According to ML-r²SCAN+rVV10 with HSE06 band edges, RuAl(110) on Sr2TiO4(001) (K2NiF4 structure) has an electron injection barrier of 0.45 eV.
At the ML-HSE06 level, a Ti vacancy defect in orthorhombic BaN₂O₂Ti₂ in Pbcn (remark: further charges may be stable) shows a (0/-) defect level above the top of the valence band of 1.65 eV.
According to ML-r²SCAN with HSE06 band edges, YH2 on GaN(000-1) (remark: this method failed a lab check) has an electron injection barrier of 0.60 eV.
At the ML-r²SCAN with hybrid band edges level, a-Al₀.₇Sn₀.₃O₁.₆₅/monolayer MoS₂ (remark: a learned potential made the glass; this method failed a lab check) shows an electron tunneling barrier of 0.33 eV.